{"formula": "Mg5Au6Ag4Si16", "sg": "F-43m", "xc": "ML-r2SCAN, quasi-harmonic to first order", "αV/3 at 300 K (r2SCAN) [ppm/°C]": 13}
{"formula": "La24Zn7GaB8", "sg": "#1", "xc": "ML-r2SCAN+rVV10", "estimated energy gap [eV]": 0.0}